Surrogate-model predictions

| Formula | Symmetry | System | Functional | Remark | Result |
|---|---|---|---|---|---|
| diamond | - | one P atom in place of a host C atom as a nearest neighbour of the Na_i defect | ML-HSE06 | shallow levels aren't counted | E(0/-1) − E_VBM 4.95 eV |
| α-Al2O3 | - | F interstitial paired with interstitial O | ML-predicted HSE06 | shallow levels aren't counted | transition level for -1/-3 relative to the VBM 4.52 eV |
| monoclinic HfO2 | P21/c | Ta substituting for Hf and a single Te atom replacing O on neighbouring sites | ML-predicted HSE06 | shallow levels aren't counted | transition level above valence band (+3/+1) 1.73 eV |